Estimates for ideal, clean interfaces

Crystal  Functional  Remark  Work per unit area to separate the interface into two free surfaces [J/m2]
thorium mononitride (110)/BiGaO3(010) junction  surrogate r²SCAN+rVV10  this method failed a lab check: work of separation  2.55
δ-NbN(100)/cesium bromide (100) junction  surrogate r²SCAN+rVV10  this method failed a lab check: work of separation  0.49
PdGa(111)/potassium telluride (111) junction  surrogate r²SCAN+rVV10  this method failed a lab check: work of separation  0.57
R-3m RbTbS2(0001) on Fm-3m CaSe(100)  surrogate r²SCAN+rVV10  -  0.18
Fm-3m LaSe(100) on P3121 BaZnO2(01-12)  surrogate r²SCAN+rVV10  this method failed a lab check: work of separation  1.39
chromium aluminum carbide (0001)/bismuth selenide (0001) junction  surrogate r²SCAN+rVV10  this method failed a lab check: work of separation  2.24
trichromium silicide (111)/titanium diselenide (0001) junction  surrogate r²SCAN+rVV10  -  2.33
Zr5Te4(100)/Si3Ge(112) [diamond structure (110)] junction  surrogate r²SCAN+rVV10  this method failed a lab check: work of separation  1.44
arsenic(0001)/cadmium telluride (100) junction  surrogate r²SCAN+rVV10  this method failed a lab check: work of separation  0.31
SrTl(111)/iron platinum (100) junction  surrogate r²SCAN+rVV10  -  2.47
Pt3Te4(0001)/silver(100) junction  surrogate r²SCAN+rVV10  -  1.17
Pm-3m TiRe(110) on R3c BiFeO3(11-20)  surrogate r²SCAN+rVV10  this method failed a lab check: work of separation  3.84
LiGa(100)/thorium diselenide (100) junction  surrogate r²SCAN+rVV10  this method failed a lab check: work of separation  0.85
YPt3(100)/Ba2Nb5O9(001) junction  surrogate r²SCAN+rVV10  -  2.58
Ccce AuSn4(110) on I41/amd WB(001)  surrogate r²SCAN+rVV10  -  1.91
Fm-3m Ca(100) on Pa-3 FeS2(100)  surrogate r²SCAN+rVV10  this method failed a lab check: work of separation  3.77